This document contains no calculations or measurements, only machine-learned estimates of what each named method would give. Some random noise has been added.

Next is an overlayer of Ti(0001) on fluorite-type CaF2(111) with F at an areal density of 9.0 nm^-2 at the buried interface (remark: this method failed a lab check: a work of adhesion's change between two substrates), where ML-estimated r2SCAN+rVV10 puts the interfacial work of separation (both surfaces relaxed, impurity retained by the one that binds it more strongly) at 0.65 J/m².
Going by ML-estimated r2SCAN, the work of separation for a layer of Sn(100) on a substrate of Al-ended V2AlC(0001) (211 MAX structure) with 1.17 ML of H sandwiched between them (remark: not checked against measurements) should be 0.4 J/m².
Question: For a film of Nb(110) on Ru-ended caesium chloride-type RuSi(111) with a sheet density of 2.6e14 N atoms per cm² at the interface (remark: this method has passed no lab check, and failed one on pairs that react), what is the relaxed separation energy per unit area in ML-estimated r2SCAN+rVV10? Answer: about 4.17 J/m2.
The ML-estimated r2SCAN+rVV10 prediction for the impurity-modified work of separation of WSi2(001) (molybdenum disilicide structure) coated with Cu(111), with Cl at 3.6 atoms per nm² at the boundary (remark: this method has passed no lab check, and failed one on pairs that react) is about 1.11 J/m2.
In the ML-estimated r2SCAN+rVV10 description of Au(111) deposited over a sheet density of 5.5e14 Al atoms per cm² on Mo-ended rhombohedral MoB2-type MoB2(0001) (remark: this method has passed no lab check, and failed one on pairs that react), the work of separation after relaxation is about 3.55 J/m².
The ML-estimated r2SCAN relaxed separation work (lower of the values for leaving the impurity on the film or on the substrate) for Sb(0001) bonded to PdCoO2(01-12) (delafossite structure) with 8.3 atoms of B per square nanometre in between (remark: not checked against measurements) is about 0.1 J/m².
